A machine-learned model estimated all of the following values to approximate the stated functional; they are not calculations or measurements. Some random noise has been added.

For the binding energy (positive if they attract) (between neutral defects) of a pair made of O in an interstitial position and a substitutional N dopant (O_i–N_Si) in diamond cubic silicon (Fd-3m), surrogate HSE06 yields 1.5 eV.
Checked the surrogate r2SCAN minimum segregation energy (interface minus semiconductor interior, at the most favourable site) for one Hf atom in an interstitial position in the interfacial region of Ta₀.₆Si₀.₄O₂.₃/Si (001) (remark: an idealized interface; a learned potential made the glass) and got -1.32 eV.
The surrogate r2SCAN interfacial segregation energy for the Gd/Si (001) interface with the Ru interstitial (remark: an idealized interface) is about -2.5 eV.
For the binding energy (positive if they attract) (between neutral defects) for Ti on Al's site next to interstitial Ru in α-Al2O3 (R-3c), the surrogate HSE06 value is 0.7 eV.
Here the interfacial dopant segregation energy for Cl at an interstitial site at the interface that Si (001) forms with ScP (relaxed from COD 2310238) (remark: an idealized interface) is given by surrogate r2SCAN as -4.57 eV.
Result for the O_i defect at the interface that SiGe (110) forms with Pb (remark: an idealized interface), surrogate r2SCAN level, best-site segregation energy: -1.2 eV.
For the first-neighbour pair formed by an extra Li atom on the monolayer and Co at a site normally held by Te in single-layer MoTe₂ (remark: all defects neutral), surrogate HSE06 gives the binding energy as 1.7 eV.
When Au (001) on ReB₂ (101̄0) with N at a coverage of 1/4 ML trapped beneath the film (remark: this method has passed no lab check, and failed one on pairs that react) is treated with surrogate r2SCAN+rVV10, the relaxed work of separation is about 2.94 J/m^2.
In the surrogate r2SCAN+rVV10 description of the RuAl (110)/MoC (101̄0) boundary decorated with B impurities at 1.2e15 cm⁻² (remark: this method has passed no lab check, and failed one on pairs that react), the work of separation (relaxed separated slabs minus the joined interface, per unit area, with the impurity on its preferred side) is 3.7 J/m^2.
Checked the surrogate r2SCAN+rVV10 work of separation (relaxed, with the impurity staying on whichever surface gives the lower energy) for Ta (110) on N-ended Ta₂N (1̄21̄1) with S at an areal density of 2.9 nm^-2 between them (remark: this method has passed no lab check, and failed one on pairs that react) and got 3.31 J/m^2.
In the case of Hf on Zr's site next to interstitial Co in ZrSiO4 (I41/amd), the binding energy (positive if they attract) (between neutral defects) from surrogate HSE06 is 1.1 eV.
Note on Ta at an interstitial site adjacent to a Cr dopant on a Si site (Ta(i)–Cr(Si)) in zinc-blende Si0.5Ge0.5 (alloy in an ordered configuration): binding energy (positive if they attract) (between neutral defects) with surrogate HSE06 is 2.6 eV.
When Cu on B's site next to Y on B's site in h-BN (P63/mmc) is treated with surrogate HSE06, the pair binding energy (positive means attraction) for neutral pair from neutral constituents is 1.4 eV.
With exchange and correlation described by surrogate r2SCAN, the solute segregation energy (energy with the dopant at its preferred interface site less that with it in the semiconductor) for Ga at a site normally held by Si at the interface that Si (001) forms with Al₂Ti₂O₇ (remark: an idealized interface; a learned potential made the glass) is about -0.10 eV.
Checked the surrogate HSE06 interstitial detachment energy (cost of moving the added interstitial far from the cluster, all species neutral) for the dopant-decorated vacancy Sb3V in germanium (Ge) with the Ni_i defect attached and got about 2.4 eV.
Result for the Rh (111)/BeAl₂O₄ (100) interface after the addition of H at 4.1 atoms per nm² (remark: this method failed a lab check: a work of adhesion's change between two substrates), surrogate r2SCAN+rVV10 level, film-substrate work of separation (including relaxation, with the impurity remaining on the surface where it is more stable): about 1.6 J/m^2.
Evaluating the relaxed separation work for the Co (0001)/N-ended MoN (112̄0) junction incorporating B at an areal density of 7.2 nm^-2 (remark: this method has passed no lab check, and failed one on pairs that react) with surrogate r2SCAN+rVV10 gives 2.0 J/m^2.
As for the Co interstitial held at the dopant-decorated vacancy B2V in Si, the interstitial binding energy (relative to the existing neutral cluster and a distant neutral interstitial, positive if bound) with surrogate HSE06 comes out at about 3.8 eV.
